Within ML-r2SCAN meta-GGA, ScGa2Si2 (P-3m1) is found to have a bulk modulus B of 81 GPa.
Rb3LiIrO4 (C2/c) was studied in ML-r2SCAN meta-GGA, where its asymptotic Curie temperature equals -17 K.
FO3TeY (P2_1/c) was studied in ML-r2SCAN meta-GGA, where its total infrared intensity equals 3774 km/mol.
Within ML-r2SCAN meta-GGA, I3O9Y (P6_3) (calculated at 300 K) is found to have a κph ∥ c of 1.04 W/m-K.